Predictions of a model fitted to DFT for real and hypothetical materials (not calculations)

- Sr3Ce2ZrP6 (space group C2/m): ML-r2SCAN+rVV10 formation energy -1.49 eV/atom
- Pa5Al2Ge12 (space group C2/m): ML-DFT (r2SCAN) shear modulus 60 GPa
- Na2PbTiO4 (space group Pmn21, orthorhombic): ML-DFT (r2SCAN) hole mass 2.20 m_e
- LiCr(TeO3)2 (space group P21, monoclinic), temperature: 300 K: ML-r2SCAN+U isotopically pure lattice thermal conductivity 3.9 W/(m K)
- Li2La3TmTa2O12 (space group C2/c): ML-r2SCAN+U (remark: 4f levels left out) predicted band gap 4.45 eV
- La4Co7Ge6 (space group Im-3m, cubic): ML-DFT (r2SCAN) predicted band gap 0.00 eV
- a-(Ta2O5)0.5(Y2O3)0.27(B2O3)0.23: ML-r2SCAN with HSE06's shift (remark: a learned potential made the glass; this method failed a lab check) predicted Tauc gap 4.93 eV
- TaTcO4 (space group I41/a, tetragonal): ML-hybrid DFT (HSE06) (remark: without LO-TO splitting) highest zone-center phonon frequency 819 cm-1
- Ca3SbO6 (space group R-3, rhombohedral), neutral calcium vacancy, μ_Ca at the Ca-rich limit: ML-DFT (r2SCAN) formation energy 8.56 eV
- Hf4Sc8Ga27Cu9 (space group P21/m, monoclinic): ML-DFT (r2SCAN) bulk modulus 109 GPa
- a-(B2O3)0.258(SrO)0.327(HfO2)0.252(MgO)0.164: ML-r2SCAN+rVV10 (remark: a learned potential made the glass) formation energy -3.13 eV/atom
- a-Si7Sb20Te59S14: an ML model of a learned potential density 5.22 g/cm³